ML estimates for possibly hypothetical materials (not first-principles results).

| Compound | Theory | Remark | ε$_{s}$ |
|---|---|---|---|
| amorphous Al$_{0.62}$Ge$_{0.18}$La$_{0.11}$Si$_{0.09}$O$_{1.635}$ | ML-r²SCAN | a learned potential made the glass | 9.9 |
| amorphous Nb43Zr34Y13Sc10 oxide | ML-r²SCAN | a learned potential made the glass | 22.9 |
| amorphous Al$_{0.52}$B$_{0.48}$O$_{1.5}$ | ML-r²SCAN | a learned potential made the glass | 5.99 |
| amorphous GeCaO$_{x}$N$_{y}$ (Ge:Ca = 84:16, O:N = 41:59) | ML-r²SCAN | a learned potential made the glass | 11.4 |
| Ag$_{0.76}$Si$_{0.24}$ glass | ML-r²SCAN | a learned potential made the glass | 18.2 |
| amorphous LaBaO$_{x}$N$_{y}$ (La:Ba = 95:5, O:N = 20:80) | ML-r²SCAN | a learned potential made the glass | 27.0 |
| amorphous Ti55Ni45 oxide | ML-r²SCAN | a learned potential made the glass | 23.5 |
| amorphous Nb$_{0.66}$Ti$_{0.24}$Si$_{0.1}$O$_{2.33}$ | ML-r²SCAN | a learned potential made the glass | 21.9 |
| amorphous Hf$_{0.15}$Te$_{0.17}$Se$_{0.68}$ | ML-r²SCAN | a learned potential made the glass | 16.8 |
| amorphous Ti$_{0.48}$Al$_{0.24}$Nb$_{0.15}$La$_{0.13}$O$_{1.89}$ | ML-r²SCAN | a learned potential made the glass | 22.4 |
| amorphous In$_{0.13}$Ge$_{0.28}$Se$_{0.59}$ | ML-r²SCAN | a learned potential made the glass | 15.3 |
| amorphous Hf59Ta23Si18 oxide | ML-r²SCAN | a learned potential made the glass | 14.9 |
| amorphous Ge$_{0.62}$Zr$_{0.22}$W$_{0.11}$Si$_{0.05}$O$_{2.11}$ | ML-r²SCAN | a learned potential made the glass | 8.2 |
| amorphous Ge2Se41Ga57 | ML-r²SCAN | a learned potential made the glass | 14.9 |
| amorphous SiBaO$_{x}$N$_{y}$ (Si:Ba = 92:8, O:N = 55:45) | ML-r²SCAN | a learned potential made the glass | 6.96 |
| amorphous B$_{0.57}$Sr$_{0.3}$Ge$_{0.13}$O$_{1.415}$ | ML-r²SCAN | a learned potential made the glass | 7.6 |
| amorphous In$_{0.1}$Si$_{0.2}$Te$_{0.09}$Se$_{0.61}$ | ML-r²SCAN | a learned potential made the glass | 9.3 |
| amorphous Sn$_{0.81}$Zn$_{0.15}$Al$_{0.04}$O$_{1.83}$ | ML-r²SCAN | a learned potential made the glass | 14.5 |
| amorphous Bi$_{0.59}$Ga$_{0.24}$Ta$_{0.1}$Nb$_{0.07}$O$_{1.67}$ | ML-r²SCAN | a learned potential made the glass | 23.6 |
| amorphous Ge67Co20Zn7Mg6 oxide | ML-r²SCAN | a learned potential made the glass | 8.2 |
| amorphous La44Ni27Hf19Ti10 oxide | ML-r²SCAN | a learned potential made the glass | 21.7 |
| amorphous Te62Zn19Ta19 oxide | ML-r²SCAN | a learned potential made the glass | 19.9 |
| amorphous Zn52Sn34Ga14 oxide | ML-r²SCAN | a learned potential made the glass | 14.0 |
| amorphous Si–C–N–H (76 at.% Si, 4 at.% C, 6 at.% N and 14 at.% H, mass density 2.205 g cm⁻³) | ML-r²SCAN | a learned potential made the glass | 15.0 |
| amorphous Ge$_{0.14}$Sb$_{0.51}$Se$_{0.35}$ | ML-r²SCAN | a learned potential made the glass | 32.3 |
| amorphous Sn60W31In9 oxide | ML-r²SCAN | a learned potential made the glass | 13.7 |
| amorphous As20Sb54Se26 | ML-r²SCAN | a learned potential made the glass | 35.5 |
| amorphous Sc49B32Y19 oxide | ML-r²SCAN | a learned potential made the glass | 14.4 |
| amorphous BSiO$_{x}$N$_{y}$ (B:Si = 63:37, O:N = 50:50) | ML-r²SCAN | a learned potential made the glass | 4.86 |
| amorphous Si–C–N–H (31 at.% Si, 8 at.% C, 46 at.% N and 15 at.% H, mass density 2.782 g cm⁻³) | ML-r²SCAN | a learned potential made the glass | 7.5 |
| amorphous Pd$_{0.21}$Si$_{0.79}$ (mass density 2.411 g cm⁻³) | ML-r²SCAN | a learned potential made the glass | 18.2 |
| amorphous Zr$_{0.59}$Ti$_{0.41}$O$_{2}$ | ML-r²SCAN | a learned potential made the glass | 26.0 |